Machine-learning estimates, not calculations

wurtzite AlN, Fe occupying one Al site paired with Mg on the Al sublattice at nearest-neighbour distance
functional: ML-HSE06
stabilization energy of the pair in Fe_Al(0) + Mg_Al(-1) → Fe_Al–Mg_Al(-1): 0.08 eV

SiC [P63mc], vanadium migration by the vacancy mechanism, 4H, on Si's site, paired with a vacancy of Si, charge -1
functional: estimated DFT-HSE06
migration barrier: 4.79 eV